Rough figures, taken from calculations and perturbed at random.

Approximate r²SCAN | Sn$_\text{i}$ migration in wurtzite zinc monoxide (P6$_{3}$mc, 2+ charge state) | energy barrier for migration within the (0 0 1) plane | about 0.7 eV
What does approximate r²SCAN give for the E$_{mig}$ for 3D diffusion of Ge$_\text{i}$ migration in tetragonal strontium titanium trioxide (I4/mcm, 4+ charge state)? about 0.9 eV.
For a system consisting of vacancy-assisted diffusion of substitutional silicon on boron sites in zinc-blende boron monoarsenide (F$\bar{4}$3m, 2- charge state), the approximate HSE E$_{mig}$ for 3D diffusion is 3.6 eV.
What does approximate r²SCAN give for the E$_{mig}$ for 3D diffusion of Sn$_\text{i}$ migration in rhombohedral lithium metatantalate (R3c, 2+ charge state)? 3.7 eV.
Note on Ni migration by the vacancy mechanism in CaF2 (Fm-3m, fluorite-type, on Ca's site, paired with a vacancy of Ca, charge -2, unpaired electrons: 2): E$_{mig}$ for 3D diffusion with approximate HSE is about 1.47 eV.
Our approximate HSE estimate of the E$_{mig}$ for 3D diffusion for Fe migration by the interstitial mechanism in LiTaO3 (R3c, rhombohedral, charge +3, unpaired electrons: 5) (remark: If the spin changes on the way, to 3 unpaired electrons, the barrier in r2SCAN could be as low as 2.51 eV) is 2.87 eV.
For reference, the approximate HSE E$_{mig}$ for 3D diffusion for Pd migration by the interstitial mechanism in LaAlO3 (R-3c, rhombohedral, charge 0) is about 0.84 eV.
Density functional theory with approximate HSE puts the energy barrier for migration within the (0 0 1) plane for Au migration by the interstitial mechanism in SiC (P63mc, 4H, charge -1) at 1.33 eV.
The approximate r²SCAN E$_{mig}$ for 3D diffusion for Cu$_\text{i}$ migration in zinc-blende cadmium(II) telluride (F$\bar{4}$3m, 1+ charge state) is 0.6 eV.
In this work, the energy barrier for migration within the (0 0 1) plane for vacancy-assisted diffusion of substitutional nitrogen on sulfur sites in bulk 2H-tungsten(IV) sulfide (P6$_{3}$/mmc, 1+ charge state) at the approximate HSE level is 3.56 eV.
In the approximate r²SCAN description of Si$_\text{i}$ migration in wurtzite zinc monoxide (P6$_{3}$mc, 4+ charge state), the energy barrier for migration within the (0 0 1) plane is 2.5 eV.
